Output of a DFT surrogate for known or invented materials.

At the ML-HSE06 level, Bi1 I1 O2 Pb1(114) (I4mm, tetragonal) (from the bulk band edges) shows an ionization potential of 6.08 eV. At the ML-HSE06 level, C8H6O4S2W(0001) (P3m1, trigonal) (from the bulk band edges) shows an ionization potential of 5.57 eV. At the ML-HSE06 level, Ba6 O18 W3 Y2(10-14) (R-3m, rhombohedral) (from the bulk band edges) shows an ionization potential of 5.44 eV. According to ML-HSE06, Li2 Ni23 O24(0001) (R-3m, rhombohedral) (from the bulk band edges) has an ionization potential of 4.83 eV. According to ML-HSE06, Cd3 N2 O12 Si6(10-10) (P-3, trigonal) (from the bulk band edges) has an ionization potential of 8.39 eV. At the ML-r2SCAN level, the (100) surface of HfGeO4 (I41/amd) (from the bulk band edges) shows an ionization potential of 8.36 eV. According to ML-r2SCAN, In2 S7 Si2(101) (C2/m, monoclinic) (from the bulk band edges) has an ionization potential of 6.68 eV. At the ML-r2SCAN level, the (130) surface of Ca4N2Se (Cmcm) (from the bulk band edges) shows an ionization potential of 3.24 eV. At the ML-r2SCAN level, the (11-20) surface of Al3ScO6 (R-3) (from the bulk band edges) shows an ionization potential of 6.70 eV. At the ML-r2SCAN level, Ag1 F4 Fr1(110) (Immm, orthorhombic) (from the bulk band edges) shows an ionization potential of 7.72 eV. At the ML-HSE06 level, Cl4 Ga1 Na1(10-1) (P21/c, monoclinic) (from the bulk band edges) shows an ionization potential of 8.99 eV. At the ML-r2SCAN level, the (01-1) surface of LaHfO2(AsO4) (P-1) (from the bulk band edges) shows an ionization potential of 7.48 eV.